Estimated by a model fitted to DFT

[ML-estimated r2SCAN+rVV10] hexagonal CdBr2 (0001) [4H polytype] with a hexagonal Ti3SiC2 (0001) overlayer (remark: this method failed a lab check: work of separation): work of separation = 1.89 J/m^2